This document contains no calculations or measurements, only machine-learned estimates of what each named method would give. Some random noise has been added.

Note on an interface holding 5.8e14 atoms/cm² of Cl between Pd(111) and WC-ended ζ-Fe2N-type W2C(110) (remark: this method has passed no lab check, and failed one on pairs that react): work of separation with ML-r2SCAN+rVV10 is 0.62 J/m2.
Question: For As on a host lattice site placed at the Ti2Pd-on-Si(110) interface (remark: an idealized interface), what is the segregation energy (energy change on moving the dopant from inside the semiconductor to its most stable interface site) in ML-r2SCAN? Answer: -1.58 eV.
The ML-HSE06 prediction for the pair binding energy (energy of the isolated neutral defects minus that of the neutral pair) of a vacant Si site adjacent to the Sc_Ge substitutional defect in SiGe, ordered as zinc blende (the real alloy is random) is 3.2 eV.
System: a single Se atom replacing P next to a single F interstitial in GaP (F-43m); functional: ML-HSE06; binding energy (energy released when two neutral defects form a neutral pair): about 2.0 eV.
For the Os(0001)/PtCoO2(01-12) (delafossite structure) interface with Mg at 0.17 monolayer coverage (remark: this method has passed no lab check, and failed one on pairs that react), the impurity-modified work of separation expected from ML-r2SCAN+rVV10 is about 1.38 J/m².
Note that the ML-HSE06 interstitial trapping energy (energy before capture minus energy after, neutral charge states throughout) for germanium containing an extra Ag atom between lattice sites attached to the ZnV cluster is 3.3 eV.
In the case of Li at an interstitial site at the Zr/Ge(111) interface (remark: an idealized interface), the interface segregation energy (lowest-energy interface site minus semiconductor bulk site) from ML-r2SCAN is -0.20 eV.
For the binding energy (separated minus paired, all defects neutral) for substitutional Ta directly beside Ru at a site normally held by Si in Si (Fd-3m), the ML-HSE06 value is 2.4 eV.
Note that the ML-HSE06 pairwise binding energy for Zn substituting for Si next to the N interstitial in SiGe, ordered as zinc blende (the real alloy is random) (remark: all defects neutral) is about 0.98 eV.
Note that the ML-r2SCAN interfacial dopant segregation energy for Se on the Si sublattice at the boundary between Si(110) and a film of V (remark: an idealized interface) is about -2.3 eV.
Method: ML-HSE06; property: pair binding energy (neutral charge states, negative if unbound); structure: Se on the P sublattice as a nearest neighbour of the P vacancy in zinc-blende InP; value: about 0.7 eV.
With exchange and correlation described by ML-r2SCAN, the interface segregation energy (referenced to the dopant inside the semiconductor, negative if the best interface site attracts it) for an extra Ru atom between lattice sites located at the Si(110)/Lu boundary (remark: an idealized interface) is about -3.6 eV.
For a system consisting of a single Zr interstitial and substitutional Te on the Ge site side by side in germanium, the ML-HSE06 pair binding strength (energy by which the neutral pair lies below its separate neutral constituents) is 0.74 eV.
Evaluating the work of adhesion (energy per area to part the interface into relaxed surfaces, leaving the impurity where the energy is lower) for Bi(0001) on W-ended tungsten carbide-type WC(0001) with S at a coverage of 0.43 ML between them (remark: not checked against measurements) with ML-r2SCAN gives 1.0 J/m2.
In ML-HSE06, the binding energy associated with the nearest-neighbour pair of a single Fe atom replacing Zn and the Se vacancy in ZnSe (F-43m) (remark: all defects neutral) is 1.03 eV.
We report the ML-HSE06 neutral-pair binding energy (positive when the pair is more stable than its separate neutral parts) for S at a site normally held by O adjacent to substitutional Co on the Hf site in HfO2 (P21/c) as 2.08 eV.
As for Al(111) on B-ended aluminium diboride-type VB2(0001) with 0.89 ML of N between them (remark: this method has passed no lab check, and failed one on pairs that react), the relaxed separation work with ML-r2SCAN+rVV10 comes out at 1.42 J/m².
